Estimates from a network trained on simulations:

1. orthorhombic Ba8RhPt2Au intermetallic in Cmmm, No. 65: ML-r2SCAN meta-GGA reflectance (dip in reflectance) 25 %
2. orthorhombic bismuth lutetium oxide BiLu2O6 in Cmcm, No. 63: ML-r2SCAN meta-GGA reflectance (dip in reflectance) 7 %
3. rhombohedral Co2PdSn4 intermetallic in R-3m, No. 166: ML-r2SCAN meta-GGA reflectance (dip in reflectance) 47 %
4. Sn2Ge3Pd4Rh in Pmn21: ML-r2SCAN meta-GGA reflectance (dip in reflectance) 53 %
5. cubic copper nickel selenide CuNi4Se8 in F-43m, No. 216: ML-r2SCAN+rVV10 reflectance (dip in reflectance) 43 %
6. monoclinic CuGe2As3 in Cc, No. 9: ML-r2SCAN meta-GGA reflectance (dip in reflectance) 41 %
7. MgAl3Zn8Cr4 in P4/mmm: ML-r2SCAN meta-GGA reflectance (dip in reflectance) 57 %
8. monoclinic Ti2Zn5 intermetallic in C2/c, No. 15: ML-r2SCAN meta-GGA reflectance (dip in reflectance) 43 %
9. tetragonal Ga2Nb5Au intermetallic in I4/mmm, No. 139: ML-r2SCAN meta-GGA reflectance (dip in reflectance) 53 %
10. tetragonal ordered LaNi2Sn0.5Ge1.5 in P-4m2, No. 115: ML-r2SCAN meta-GGA reflectance (dip in reflectance) 37 %
11. tetragonal SrScCu2 intermetallic in P4/mmm, No. 123: ML-r2SCAN meta-GGA reflectance (dip in reflectance) 36 %
12. triclinic Ni3Nb2TiTaMg2 in P-1, No. 2: ML-r2SCAN meta-GGA reflectance (dip in reflectance) 52 %